Machine-learning estimates, not calculations

| Crystal | Functional | Remark | Work of separation W_sep [J/m2] |
|---|---|---|---|
| Na (111)/SrGa4O7 (110) stack | ML-estimated r2SCAN+rVV10 | this method failed a lab check: work of separation | 1.5 |
| Si2N2O (100)/As2Te3 (100) stack | ML-estimated r2SCAN+rVV10 | - | 0.9 |
| ErMg (100)/GeSb2Te4 (0001) stack | ML-estimated r2SCAN+rVV10 | this method failed a lab check: work of separation | 2.5 |
| Immm LiC(101) on C2/m Ga4GeO8(001) | ML-estimated r2SCAN+rVV10 | - | 0.9 |
| F-43m InSb(110) on R-3m NaTmS2(10-14) | ML-estimated r2SCAN+rVV10 | - | 0.5 |
| AuSn4 (010)/Sr2Nb5O9 (001) stack | ML-estimated r2SCAN+rVV10 | - | 1 |
| interface between Cu (001) and rhombohedral trifluoride-type AlF3 (01−12) | ML-estimated r2SCAN+rVV10 | this method failed a lab check: a work of adhesion's change between two substrates | 0.4 |
| Bi (0001)/tetragonal YSi2 (101) stack | ML-estimated r2SCAN+rVV10 | - | 0.7 |